Predictions of a model fitted to DFT for materials that may not exist (not simulated directly)

- Ge$_{0.03125}$Si$_{0.96875}$/Sn$_{0.0625}$Ge$_{0.9375}$ on a (001) Si substrate: ML-HSE06+SOC predicted second layer's gap 0.307 eV
- Sn$_{0.03125}$Ge$_{0.96875}$/Sn$_{0.125}$Si$_{0.875}$ on a (110) GaAs substrate: ML-HSE06+SOC predicted second layer's gap 0.82 eV
- GaP/GaAs0.25P0.75 on ZnS(001): ML-HSE06+SOC predicted second layer's gap 2.00 eV
- GaSb/AlSb$_{0.625}$As$_{0.375}$ on a (110) InP substrate: ML-HSE06+SOC predicted second layer's gap 1.29 eV
- In$_{0.3125}$Ga$_{0.6875}$As$_{0.0625}$Sb$_{0.9375}$/In$_{0.0625}$Al$_{0.625}$Ga$_{0.3125}$Sb on a (001) GaSb substrate: ML-HSE06+SOC predicted second layer's gap 1.28 eV
- Ga$_{0.75}$In$_{0.25}$As/GaP on a (001) GaSb substrate: ML-HSE06+SOC predicted second layer's gap 0.360 eV
- In$_{0.1875}$Al$_{0.625}$Ga$_{0.1875}$As/In$_{0.6875}$Al$_{0.125}$Ga$_{0.1875}$As on a (001) InP substrate: ML-HSE06+SOC predicted second layer's gap 0.70 eV
- In$_{0.5}$Ga$_{0.5}$As$_{0.25}$P$_{0.75}$/AlAs on a (110) Ge substrate: ML-HSE06+SOC predicted second layer's gap 1.94 eV
- Ga$_{0.1875}$Al$_{0.8125}$As/GaP$_{0.4375}$As$_{0.5625}$ on a (001) Al$_{0.875}$Ga$_{0.125}$P substrate: ML-HSE06+SOC predicted second layer's gap 1.85 eV
- Ga$_{0.125}$Al$_{0.875}$As/Al$_{0.625}$In$_{0.375}$P on a (001) InP substrate: ML-HSE06+SOC predicted second layer's gap 1.71 eV
- AlSb$_{0.1875}$As$_{0.8125}$/In$_{0.0625}$Al$_{0.625}$Ga$_{0.3125}$As on a (001) In$_{0.125}$Al$_{0.8125}$Ga$_{0.0625}$As$_{0.0625}$P$_{0.9375}$ substrate: ML-HSE06+SOC predicted second layer's gap 1.67 eV
- Zn$_{0.6875}$Hg$_{0.3125}$Se/InP$_{0.375}$As$_{0.625}$ on a (001) GaSb substrate: ML-HSE06+SOC predicted second layer's gap 0.542 eV
- Si/Al$_{0.3125}$Ga$_{0.6875}$As$_{0.875}$P$_{0.125}$ on a (001) Si substrate: ML-HSE06+SOC predicted second layer's gap 1.35 eV
- Ga$_{0.4375}$Al$_{0.5625}$As/AlP$_{0.5}$As$_{0.5}$ on a (001) AlP substrate: ML-HSE06+SOC predicted second layer's gap 1.90 eV
- Al$_{0.25}$Ga$_{0.75}$As$_{0.625}$P$_{0.375}$/In$_{0.625}$Al$_{0.1875}$Ga$_{0.1875}$As$_{0.1875}$P$_{0.8125}$ on a (110) InP substrate: ML-HSE06+SOC predicted second layer's gap 1.41 eV
- Ga$_{0.5}$Al$_{0.5}$P/In$_{0.1875}$Al$_{0.8125}$As$_{0.3125}$Sb$_{0.6875}$ on a (001) Zn$_{0.875}$Cd$_{0.125}$Se substrate: ML-HSE06+SOC predicted second layer's gap 0.92 eV
- Ge0.875Sn0.125/Si0.59375Ge0.34375Sn0.0625 on Ge(110): ML-HSE06+SOC predicted second layer's gap 0.88 eV
- GaSb$_{0.75}$As$_{0.25}$/GaSb$_{0.6875}$As$_{0.3125}$ on a (001) InP substrate: ML-HSE06+SOC predicted second layer's gap 0.628 eV
- Ga$_{0.4375}$Al$_{0.5625}$As/GaP$_{0.0625}$As$_{0.9375}$ on a (001) GaAs substrate: ML-HSE06+SOC predicted second layer's gap 1.35 eV
- ZnO/Al0.375Ga0.625N on GaN(0001): ML-HSE06+SOC predicted second layer's gap 3.68 eV
- ZnTe$_{0.3125}$Se$_{0.6875}$/AlSb$_{0.25}$As$_{0.75}$ on a (001) ZnSe substrate: ML-HSE06+SOC predicted second layer's gap 1.38 eV
- Sn$_{0.0625}$Si$_{0.9375}$/In$_{0.0625}$Ga$_{0.9375}$P$_{0.3125}$Sb$_{0.6875}$ on a (110) Ge substrate: ML-HSE06+SOC predicted second layer's gap 0.628 eV
- Ga$_{0.25}$In$_{0.75}$P/Ge on a (110) Ge substrate: ML-HSE06+SOC predicted second layer's gap 0.70 eV
- Ga$_{0.875}$In$_{0.125}$As/Mg$_{0.9375}$Zn$_{0.0625}$S on a (001) GaAs substrate: ML-HSE06+SOC predicted second layer's gap 4.38 eV
- AlAs0.6875Sb0.3125/GaSb on AlP(001): ML-HSE06+SOC predicted second layer's gap 0.419 eV
- Ge/InP$_{0.3125}$As$_{0.6875}$ on a (110) ZnSe$_{0.9375}$Te$_{0.0625}$ substrate: ML-HSE06+SOC predicted second layer's gap 0.66 eV
- Sn$_{0.09375}$Si$_{0.90625}$/Ge$_{0.96875}$Si$_{0.03125}$ on a (110) GaAs substrate: ML-HSE06+SOC predicted second layer's gap 0.71 eV
- In$_{0.625}$Al$_{0.1875}$Ga$_{0.1875}$As/ZnTe$_{0.75}$S$_{0.25}$ on a (001) ZnS$_{0.25}$Te$_{0.75}$ substrate: ML-HSE06+SOC predicted second layer's gap 1.80 eV
- Cd$_{0.4375}$Zn$_{0.5625}$Se/AlAs on a (001) ZnTe substrate: ML-HSE06+SOC predicted second layer's gap 1.38 eV
- In$_{0.25}$Ga$_{0.75}$As$_{0.25}$Sb$_{0.75}$/Al$_{0.875}$In$_{0.125}$Sb on a (001) In$_{0.125}$Al$_{0.875}$Sb substrate: ML-HSE06+SOC predicted second layer's gap 1.47 eV
- Ga$_{0.125}$Al$_{0.875}$Sb/In$_{0.4375}$Al$_{0.0625}$Ga$_{0.5}$As on a (001) InP substrate: ML-HSE06+SOC predicted second layer's gap 0.73 eV
- In0.5625Al0.4375P/MgS on GaAs(001): ML-HSE06+SOC predicted second layer's gap 4.47 eV